YPb₂ intermetallic (Cmcm), (0 1 0) facet | ML-r2SCAN | surface energy γ: 0.7 J/m2
amorphous SiAsSbTeSe (atomic ratio Si:As:Sb:Te:Se = 11:26:14:29:20) | ML-r2SCAN+D3 (remark: a learned potential made the glass) | estimated band gap excluding tail states: 1.3 eV
Sc5HfPt6 (Immm) | ML-r2SCAN | rigidity modulus: 42 GPa
Ba1 Gd1 O17 Pt1 S2 Ta3 (P2₁/c) | ML-r2SCAN | bulk modulus B_0: 73 GPa
cesium palladium arsenide CsPdAs (Immm), (1 1 6) facet | ML-r2SCAN | surface energy γ: 0.3 J/m2
lutetium gallium sulfide Lu₅GaS₉ (P1̄), Br_S defect | ML-HSE06 (remark: further charges may be stable) | transition level ε(+1/0) measured from the VBM: 2.8 eV
lithium thallium indium oxide Li₂TlInO₄ (P2/m) | ML-r2SCAN | electron effective mass m*: 0.3 m0
Sn-terminated CaSnO₃(010)/TiAl(101) interface | ML-r2SCAN+rVV10 with HSE06 band edges | electron barrier height: 0.6 eV
baddeleyite-structured ZrO₂(001)/Li(110) interface | ML-r2SCAN+rVV10 (remark: this method failed a lab check) | work of interfacial separation per unit area: 1.6 J/m2
Im-3m Na(100) on Pm-3m NbO(100) | ML-r2SCAN+rVV10 (remark: this method failed a lab check) | interface separation energy: 1.1 J/m2
tetragonal PrOBr(001) contacted by tetragonal FePd(100) | ML-r2SCAN+rVV10 with HSE06 band edges (remark: this method failed a lab check; 4f levels left out) | electron barrier height: 1.4 eV
Sc2Pt2Al (P4/mbm), (201) surface | ML-r2SCAN | work function φ: 3.8 eV